Estimated by a model fitted to DFT

At the ML-estimated r2SCAN+rVV10 level, ScRh3(111) [Pm-3m] on a CoSn2(100) [I4/mcm] substrate shows a work of separation W_sep of 2.7 J/m2.

At the ML-estimated r2SCAN+rVV10 level, Ca2AsI(10-14) [R-3m] on a Cu2CdSiTe4(001) [I-42m] substrate shows a work of separation W_sep of 0.8 J/m2.